Pd7S4 [Pnma]; ML-r2SCAN; imaginary dielectric function ε2(633 nm) 15.6
La2AuZn2 [Amm2, No. 38]; ML-r2SCAN; imaginary dielectric function ε2(633 nm) 16.6
Au2In3Nb9 [Immm, No. 71]; ML-r2SCAN; imaginary dielectric function ε2(633 nm) 26.1
BaGe2As2 [Cmcm, No. 63]; ML-r2SCAN; imaginary dielectric function ε2(633 nm) 11.2
ScV7In8Rh7WO48 [Cmcm]; ML-r2SCAN; imaginary dielectric function ε2(633 nm) 1.9
GdPdH3 [Pm-3m]; ML-r2SCAN; imaginary dielectric function ε2(633 nm) 4.5
LaPd2Sb2 [P4/nmm, No. 129]; ML-r2SCAN; imaginary dielectric function ε2(633 nm) 15.8
Hf3Ni4 [Cmcm, No. 63]; ML-r2SCAN; imaginary dielectric function ε2(633 nm) 22.3
Ru4ZnIn [C2/m, No. 12]; ML-r2SCAN; imaginary dielectric function ε2(633 nm) 36.5
ReAg3B3Pd3 [Fdd2]; ML-r2SCAN; imaginary dielectric function ε2(633 nm) 20.3
Cu8Al2Si [C2/m, No. 12]; ML-r2SCAN; imaginary dielectric function ε2(633 nm) 10.9
SrHf2C3 [Immm, No. 71]; ML-r2SCAN; imaginary dielectric function ε2(633 nm) 10.6
Ti3Mn2Ge [P4/mmm, No. 123]; ML-r2SCAN; imaginary dielectric function ε2(633 nm) 28.9
MnIr2Ga4 [R-3m]; ML-r2SCAN; imaginary dielectric function ε2(633 nm) 15.6
HgTh3SbP [P2_1/m, No. 11]; ML-r2SCAN+rVV10; imaginary dielectric function ε2(633 nm) 13.0
SrCuSi2 [P2_1/m, No. 11]; ML-r2SCAN; imaginary dielectric function ε2(633 nm) 15.0
W2MoGaSi5 [P-3, No. 147]; ML-r2SCAN; imaginary dielectric function ε2(633 nm) 14.4
MnGaB [Imma]; ML-r2SCAN; imaginary dielectric function ε2(633 nm) 20.9
LaTaNbGe2 [I-4m2, No. 119]; ML-r2SCAN; imaginary dielectric function ε2(633 nm) 22.1
CoAl7 [Fm-3m]; ML-r2SCAN; imaginary dielectric function ε2(633 nm) 35.9
Pd8AuBi2 [C2/m, No. 12]; ML-r2SCAN; imaginary dielectric function ε2(633 nm) 20.5
Ca4Pt3Cu [Pmm2]; ML-r2SCAN; imaginary dielectric function ε2(633 nm) 15.8
Cu2Au5 [I4/mmm, No. 139]; ML-r2SCAN; imaginary dielectric function ε2(633 nm) 6.2
LaAg2GaBi [P4/nmm, No. 129]; ML-r2SCAN; imaginary dielectric function ε2(633 nm) 19.1
BaZn2GaBe [I4mm, No. 107]; ML-r2SCAN; imaginary dielectric function ε2(633 nm) 18.0
Mg8Rh [I4/mmm]; ML-r2SCAN; imaginary dielectric function ε2(633 nm) 23.8
LiAsSe4 [P2/m, No. 10]; ML-r2SCAN+rVV10; imaginary dielectric function ε2(633 nm) 7.0
Sr3Tm2Au4 [C2/m, No. 12]; ML-r2SCAN; imaginary dielectric function ε2(633 nm) 12.0
MgCuPd3 [P2_1/m, No. 11]; ML-r2SCAN; imaginary dielectric function ε2(633 nm) 18.3
Th2NGa [P6_3/mmc, No. 194]; ML-r2SCAN; imaginary dielectric function ε2(633 nm) 20.8
YPtSi3 [I4mm, No. 107]; ML-r2SCAN; imaginary dielectric function ε2(633 nm) 26.3
Al2Ni4Pd9Rh6Au3 [P-4m2, No. 115]; ML-r2SCAN; imaginary dielectric function ε2(633 nm) 21.0